Surrogate-model predictions for known or invented materials

a-Te₀.₄₁Si₀.₂₂Se₀.₁₇Sb₀.₁₆Ge₀.₀₄ by ML-HSE (remark: a learned potential made the glass) → predicted gap without tail states 1.8 eV
amorphous silicon aluminum titanium strontium oxynitride (Si₀.₆₃Al₀.₃₁Ti₀.₀₄Sr₀.₀₂O₁.₁₅₃N₀.₄₄₈) by ML-HSE (remark: a learned potential made the glass) → predicted gap with tail states 3.7 eV
a-Te₀.₄₉Ga₀.₁₅Se₀.₁₅Ge₀.₁₄Si₀.₀₇ by ML-HSE (remark: a learned potential made the glass) → predicted gap without tail states 1.6 eV
amorphous silicon magnesium oxynitride (Si₀.₈Mg₀.₂O₁.₃₇₇N₀.₂₈₂) by ML-HSE (remark: a learned potential made the glass) → predicted gap with tail states 4.8 eV
a-Si₀.₇₂Al₀.₂₈O₁.₈₆ by ML-r²SCAN (remark: a learned potential made the glass) → predicted gap with tail states 4.9 eV
a-Ge₀.₇₉Ti₀.₁Y₀.₀₆Sr₀.₀₅Ox by ML-r²SCAN (remark: a learned potential made the glass) → predicted gap with tail states 3.6 eV
amorphous silicon lanthanum aluminum oxynitride (La/(Si+La+Al) = 0.11, Al/(Si+La+Al) = 0.08, N/(N+O) = 0.19) by ML-HSE (remark: a learned potential made the glass) → predicted gap with tail states 4.7 eV
amorphous aluminum silicon lanthanum oxynitride (Al₀.₄₅Si₀.₃₇La₀.₁₈O₁.₄₂₁N₀.₁₇₆) by ML-HSE (remark: a learned potential made the glass) → predicted gap with tail states 4.7 eV
a-Si₀.₃₆Ta₀.₃₇Zr₀.₁₈Ti₀.₀₉O₂.₁₉ by ML-HSE (remark: a learned potential made the glass) → predicted gap with tail states 4.7 eV
a-Y₀.₅₈Sc₀.₂₄Si₀.₁₈O₁.₅₉ by ML-r²SCAN (remark: a learned potential made the glass) → predicted gap with tail states 4.3 eV
a-Y₀.₆₄Te₀.₃₂Sc₀.₀₄O₁.₆₆ by ML-HSE (remark: a learned potential made the glass) → predicted gap with tail states 4.1 eV
amorphous Si84Mg9Ti7 oxynitride with 33% N by ML-r²SCAN (remark: a learned potential made the glass) → predicted gap with tail states 2.2 eV
a-S₀.₃₁As₀.₂₉Ge₀.₁₉Sb₀.₁₂Se₀.₀₉ by ML-HSE (remark: a learned potential made the glass) → predicted gap without tail states 1.9 eV
a-Si₀.₆₅Y₀.₂₂Sr₀.₁₃O₁.₇₆ by ML-r²SCAN (remark: a learned potential made the glass) → predicted gap with tail states 4.6 eV
a-Mg₀.₅₉Si₀.₁₉Ta₀.₁₂Al₀.₁O₁.₄₂ by ML-HSE (remark: a learned potential made the glass) → predicted gap with tail states 5.2 eV
amorphous As24Ge15S61 by ML-HSE (remark: a learned potential made the glass) → predicted gap without tail states 2.9 eV
a-Se₀.₆₁Sb₀.₂₄As₀.₁₅ by ML-HSE (remark: a learned potential made the glass) → predicted gap without tail states 1.9 eV
a-Si₀.₅₈Sc₀.₄₂O₁.₇₉ by ML-r²SCAN (remark: a learned potential made the glass) → predicted gap with tail states 4.3 eV
a-Ge₀.₅₃S₀.₃₁Se₀.₁₆ by ML-r2SCAN+D3 (remark: a learned potential made the glass) → predicted gap without tail states 1.5 eV
a-Y₀.₄₇Si₀.₄₅Al₀.₀₈O₁.₇₃ by ML-r²SCAN (remark: a learned potential made the glass) → predicted gap with tail states 4.6 eV
a-Si₀.₆₂Ge₀.₂₂Te₀.₁₆ by ML-HSE (remark: a learned potential made the glass) → predicted gap without tail states 1.7 eV
amorphous Ge22Ga12Se41S25 by ML-HSE (remark: a learned potential made the glass) → predicted gap without tail states 2.4 eV
a-Se₀.₇₈Ga₀.₂₂ by ML-HSE (remark: a learned potential made the glass) → predicted gap without tail states 1.8 eV
a-Te₀.₈₉As₀.₁₁ by ML-r2SCAN+D3 (remark: a learned potential made the glass) → predicted gap without tail states 0.9 eV